Machine-learning estimates, not calculations

cubic TbHg (111)/hexagonal Zn (10-10) was studied in ML-predicted r2SCAN+rVV10, where its work of separation (WoS) equals 2 J m⁻².
Within ML-predicted r2SCAN+rVV10, Cmc21 Sr2Nb2O7(010) on P-4m2 AlInAs2(100) [zincblende (110)] is found to have a work of separation (WoS) of 1.2 J m⁻².